Surrogate-model predictions

We ran ML-r²SCAN+rVV10 on Pm-3m TmTl(111) on I4/mcm SrS2(001) (remark: this method failed a lab check: work of separation) and found that its W<sub>sep</sub> is 2.57 J m⁻².

We ran ML-r²SCAN+rVV10 on Pnma IrSi(101) with a P6/mmm ScB<sub>2</sub>(10-11) overlayer and found that its W<sub>sep</sub> is 3.23 J m⁻².